Estimated by a model fitted to DFT

Within ML-estimated r2SCAN meta-GGA, interstitial Fe (Fe_i) diffusion in zinc oxide (q = +3) is found to have a migration barrier of 0.85 eV.
Diffusion of C-site H via C vacancies in 3C-silicon carbide (q = -1) was studied in estimated HSE06 hybrid DFT, where its migration barrier equals 3.18 eV.
Within estimated HSE06 hybrid DFT, F replacing O next to Y replacing Ge in rutile germanium dioxide (space group P42/mnm) is found to have a pairing energy for F_O^{•} + Y_Ge^{×} -> (F_O–Y_Ge)^{•} (> 0 is attractive) of 0.67 eV.
An interstitial Cl atom next to an interstitial Li atom in baddeleyite (zirconia) was studied in surrogate HSE06 hybrid DFT (remark: shallow levels aren't counted), where its trap depth Ec − Et (2+/+) equals 3.02 eV.